Estimates from a network trained on simulations for possibly hypothetical materials:

ML-r2SCAN+rVV10 with HSE06 band edges gives monolayer PtS₂ on a Zr(0001) electrode (remark: this method failed a lab check) an n-SBH of 1.83 eV.